Estimates for ideal, clean interfaces

IrGe(001)/ZnGa2Se4(100); estimated r2SCAN+rVV10 (remark: this method failed a lab check: work of separation); interfacial work of separation 1.02 J m-2
Pm-3n W(111) on I4/mcm Co2B(110); estimated r2SCAN+rVV10; interfacial work of separation 6.45 J m-2
HfTe5(010)/Nb(111); estimated r2SCAN+rVV10; interfacial work of separation 2.11 J m-2
TaN(11-20) [P-62m]/RuO2(110); estimated r2SCAN+rVV10; interfacial work of separation 1.36 J m-2
Fm-3m Cu(110) on Pm-3m LaPb3(111); estimated r2SCAN+rVV10; interfacial work of separation 2.04 J m-2
Mo2N(001)/NbAu2(11-20); estimated r2SCAN+rVV10; interfacial work of separation 3.49 J m-2
Sc(0001) on Mo2C(111) (ζ-Fe2N structure); estimated r2SCAN+rVV10 (remark: this method has passed no lab check, and failed one on pairs that react); interfacial work of separation 3.91 J m-2
P4/nmm ZrSiSe(001) on P-421c Pd4S(110); estimated r2SCAN+rVV10; interfacial work of separation 1.53 J m-2
TmAu(111)/TaB(001); estimated r2SCAN+rVV10; interfacial work of separation 3.17 J m-2
ThTe(110)/ScAlN2(110) [wurtzite (10-10)]; estimated r2SCAN+rVV10 (remark: this method failed a lab check: work of separation); interfacial work of separation 1.61 J m-2
CuCl(110)/Bi2TeO6(010); estimated r2SCAN+rVV10; interfacial work of separation 0.26 J m-2
Au(001) on ZrSi(111) (FeB structure); estimated r2SCAN+rVV10 (remark: this method has passed no lab check, and failed one on pairs that react); interfacial work of separation 2.82 J m-2